Compound & Symmetry & Case & Method & Result \\
\hline
CuHfF7 & P21 & - & ML-r²SCAN+rVV10 & estimated electronic band gap 1.50 eV \\
Pu6Nb6IrN6O14 & I4/mmm & (001) surface & ML-DFT (r2SCAN) & vacuum work function 3.49 eV \\
ScInO$_3$ & R3m & - & ML-optB86b-vdW & formation energy -2.70 eV atom⁻¹ \\
TiAl2 on CdS(000-1) & - & - & ML-DFT (r2SCAN) & energy per unit interface area 0.15 J/m² \\